- Ti₃Ga₃Cu₅Ru₃ [P-4, no. 81]: ML-DFT-r2SCAN intraband plasma frequency 2.40 eV
- Ba₂Co(BO₃)₂ [P4/nmm, no. 129], T/K = 300: ML-r²SCAN+U isotopically pure κ_ph 3.11 W/m-K
- MnBi2O4 [Fd-3m], (100) surface, from the bulk band edges: ML-r²SCAN+U ionization energy 4.51 eV
- K₂MgCS₄ [Pca2₁, no. 29]: ML-DFT-r2SCAN incompressibility 20.4 GPa
- YIrRuSi₂ [I-4m2, no. 119]: ML-DFT-HSE06 predicted band gap E_g 0.00 eV
- RaAg₂S₂ (100) surface [I4₁/amd, no. 141]: ML-r²SCAN+rVV10 surface formation energy 0.53 J/m^2
- RbCuPdSe5 [P21/m], (301) surface: ML-DFT-r2SCAN surface formation energy 0.25 J/m^2
- BaIr2Zn3 [P6/mmm]: ML-DFT-r2SCAN intraband plasma frequency 3.61 eV